Output of a DFT surrogate for materials that may not exist:

formula  symmetry  system  functional  remark  result
PbB4O7  Pmn21  N on O's site  ML-hybrid DFT (HSE06)  further charges may be stable  (+1/0) charge transition level above the VBM 0.20 eV
amorphous Si₀.₈₃Ti₀.₁₇O₁.₄₅₅N₀.₃₆₄  -  -  ML-r2SCAN+rVV10  a learned potential made the glass  gravimetric density 2.62 g/cm^3
Fe3(BO3)F3  P63/m  at 300 K  ML-r2SCAN+U  -  isotopically pure lattice thermal conductivity 4.8 W/m-K
Sc₄GeS₂  R3̄m  -  ML-r2SCAN+rVV10  -  formation enthalpy -1.45 eV/atom
AgZr on amorphous ZrO2 with 2 O/nm² between them  -  -  ML-DFT (r2SCAN)  a learned potential made the glass; this method failed a lab check  Φ_m,eff 3.62 eV
Zr-Ta-Ti-Nb compound ZrTa₈Ti₂Nb  R3m  -  ML-DFT (r2SCAN)  -  ħω_p 3.70 eV
ordered Rb₀.₅K₀.₅Fe₂S₃ (011) surface  Amm2  from the bulk band edges  ML-DFT (r2SCAN)  -  valence band maximum below the vacuum level 4.95 eV
amorphous (SnO₂)₀.₆₈₅(ZnO)₀.₂₂₈(In₂O₃)₀.₀₈₇  -  -  ML-r2SCAN+rVV10  a learned potential made the glass  formation energy E_f -1.73 eV/atom
1L MoSi₂N₄ in contact with Mo(100)  -  -  ML-r2SCAN+rVV10  -  unrelaxed work of separation W_sep 1.06 J m-2
Na2CaO2  P21/c  -  ML-DFT (r2SCAN)  -  static dielectric constant ε_0 8.3
P-3m1 HfSe2(0001) on P-3m1 Pr2O3(0001), fit 2  -  -  ML-r2SCAN+rVV10 with HSE06 band edges  4f levels left out  E_v(HfSe₂) - E_v(Pr₂O₃) 0.59 eV
GaBiF6  Fm-3m  (100) surface, from the bulk band edges  ML-hybrid DFT (HSE06)  -  valence band maximum below the vacuum level 9.57 eV